Machine-learning estimates, not calculations

At the ML-HSE06 level, a nearest-neighbor pair of a P atom occupying an O site and La at a Zn site in B4 ZnO shows a binding energy at E_F = the valence band's top of -0.65 eV.
At the estimated HSE06 level, a complex of S substituting for Ge and Nb on the Si sublattice at nearest-neighbour separation in zinc-blende SiGe (an ordered alloy) shows a binding energy in the neutral charge state of 1.24 eV.
At the surrogate HSE06 level, interstitial Be next to interstitial H in diamond (C) shows a binding energy (positive if they attract) (Fermi level at mid-gap) of 1.6 eV.
According to estimated HSE06, a cobalt atom at an interstitial site beside nitrogen substituting for arsenic in zinc-blende GaAs has a complex binding energy for total charge -1 of 0.16 eV.